Predictions of a model fitted to DFT for known or invented materials (not simulated directly).

formula	method	remark	zero-frequency dielectric constant
glassy Te₀.₆₄B₀.₃₆O₀.₃₇₅N₀.₉₆₄	ML-r²SCAN	a learned potential made the glass	17.2